A fitted model's guesses for possibly hypothetical materials

ZrO2(110) (polar orthorhombic hafnia structure) with a Na(110) overlayer by ML-r²SCAN+rVV10 with HSE06 band edges → electron barrier 1.05 eV
CaF2(111) (fluorite type) with a Bi(0001) overlayer by ML-r²SCAN+rVV10 with HSE06 band edges → electron barrier 3.98 eV